Machine-learning estimates, not calculations

Formula  Method  Remark  Work of separation per unit area [J/m^2]
Im-3m W(110) on P-31m PbSb2O6(11-20)  estimated r²SCAN+rVV10  this method failed a lab check: work of separation  3.39
I41/amd YSi2(001) on Fm-3m Pd(110)  estimated r²SCAN+rVV10  -  4.51
Pd16S7(110) [I-43m]/Au(111) [Fm-3m] interface  estimated r²SCAN+rVV10  -  2.26
Ra(110) [Im-3m]/PtSe2(0001) [P-3m1] interface  estimated r²SCAN+rVV10  -  1.11
P4/nmm BaHfN2(001) on R-3m KYS2(10-14)  estimated r²SCAN+rVV10  -  1.13
CuPN2(101) [I-42d]/GeS(100) [Pnma] interface  estimated r²SCAN+rVV10  -  1.18
P-3m1 SrZn2P2(10-11) on Fm-3m NaF(100)  estimated r²SCAN+rVV10  -  0.42
Fd-3m Mg2GeO4(111) on F-43m ZnSe(110)  estimated r²SCAN+rVV10  -  1.28